Estimates from a network trained on simulations for possibly hypothetical materials (not first-principles results):

[ML-r²SCAN+rVV10] ML α-In2Se3 (tetrahedral In down) contacted by TaS2: work of adhesion W_adh for rigid separation = 0.25 J m-2
[ML-r²SCAN+rVV10] ML phosphorene contacted by Sb(01-12): work of adhesion W_adh for rigid separation = 0.40 J m-2
[ML-r²SCAN+rVV10] ML MoSi2N4 contacted by Pd(110): work of adhesion W_adh for rigid separation = 0.75 J m-2
[ML-r²SCAN+rVV10] ML TiS3 contacted by Os(10-10): work of adhesion W_adh for rigid separation = 4.13 J m-2
[ML-r²SCAN+rVV10] ML MoSSe (Se side down) contacted by Rh(110): work of adhesion W_adh for rigid separation = 1.57 J m-2
[ML-r²SCAN+rVV10] ML WSi2N4 contacted by Hf(10-10): work of adhesion W_adh for rigid separation = 0.65 J m-2
[ML-r²SCAN+rVV10] ML WSSe (Se side down) contacted by HfSiS: work of adhesion W_adh for rigid separation = 0.30 J m-2
[ML-r²SCAN+rVV10] ML GaTe contacted by AuIn2(111): work of adhesion W_adh for rigid separation = 0.33 J m-2
[ML-r²SCAN+rVV10] ML PtTe2 contacted by TiSe2: work of adhesion W_adh for rigid separation = 0.30 J m-2
[ML-r²SCAN+rVV10] ML ZrSe2 contacted by Pt3Sn(111): work of adhesion W_adh for rigid separation = 0.99 J m-2
[ML-r²SCAN+rVV10] ML WSSe (S side down) contacted by Ag(111): work of adhesion W_adh for rigid separation = 0.65 J m-2
[ML-r²SCAN+rVV10] ML InSe contacted by Ti(0001): work of adhesion W_adh for rigid separation = 5.13 J m-2
[ML-r²SCAN+rVV10] ML arsenene contacted by Ru(10-11): work of adhesion W_adh for rigid separation = 2.89 J m-2
[ML-r²SCAN+rVV10] monolayer MoSi2N4 on Os(10-10): work of adhesion W_adh for rigid separation = 0.54 J m-2
[ML-r²SCAN+rVV10] ML BiOCl contacted by Cd(0001): work of adhesion W_adh for rigid separation = 0.31 J m-2
[ML-r²SCAN+rVV10] ML SnS2 contacted by RuAl(110): work of adhesion W_adh for rigid separation = 5.86 J m-2
[ML-r²SCAN+rVV10] monolayer PtS2 on Mg(10-10): work of adhesion W_adh for rigid separation = 1.71 J m-2
[ML-r²SCAN+rVV10] monolayer WS2 on PtTe2: work of adhesion W_adh for rigid separation = 0.27 J m-2
[ML-r²SCAN+rVV10] ML MoSe2 contacted by IrO2(110): work of adhesion W_adh for rigid separation = 0.51 J m-2
[ML-r²SCAN+rVV10] ML Bi2Se3 contacted by Ti2CCl2: work of adhesion W_adh for rigid separation = 0.24 J m-2
[ML-r²SCAN+rVV10] monolayer α-In2Se3 (tetrahedral In down) on NiSi2(111): work of adhesion W_adh for rigid separation = 0.29 J m-2
[ML-r²SCAN+rVV10] ML PtS2 contacted by 1T-TaS2: work of adhesion W_adh for rigid separation = 0.28 J m-2
[ML-r²SCAN+rVV10] ML WS2 contacted by Ag(111): work of adhesion W_adh for rigid separation = 0.63 J m-2
[ML-r²SCAN+rVV10] ML GeSe contacted by ZrSiTe: work of adhesion W_adh for rigid separation = 0.33 J m-2